A fitted model's guesses (not first-principles results)

Task: estimate the ML-DFT (r2SCAN) result for monoclinic Ca₂LiSiN₃ (space group P2₁/c) (calculated at 300 K).
Answer: isotopically pure lattice thermal conductivity 3.09 W/(m K)

Task: estimate the ML-r2SCAN+rVV10 result for AgMg(110) on LiNbO3(11−20) (lithium niobate structure) (remark: this method failed a lab check).
Answer: work of separation 1.07 J/m²

Task: estimate the ML-r2SCAN+rVV10 result for ZrMo2O6 (space group Pbcn).
Answer: mean lattice thermal conductivity with one isotope of each element at 300 K by the Boltzmann equation in r2SCAN 7.8 W/(m K)

Task: estimate the ML-DFT (r2SCAN) result for Ti9Cd2PS2N (space group R-3m).
Answer: estimated band gap 0.00 eV

Task: estimate the ML-r2SCAN+rVV10 result for the (011) face of monoclinic Si₂NBr₅ (space group P2₁/c) (from the bulk band edges).
Answer: ionization energy 7.15 eV

Q: What does ML-DFT (r2SCAN) give for the (001) face of orthorhombic NbNd₃O₇ (space group Cmcm) (from the bulk band edges) (remark: 4f levels left out)?
A: The ionization energy is 5.45 eV.

Q: What does ML-r2SCAN+U give for NiPt15O16 (space group Fmmm)?
A: The bulk modulus is 202 GPa.

Q: What does ML-DFT (r2SCAN) give for the (010) face of monoclinic Ag₃Ga₁₀Li₂H₅O₂₀ (space group C2/m) (from the bulk band edges)?
A: The ionization energy is 5.49 eV.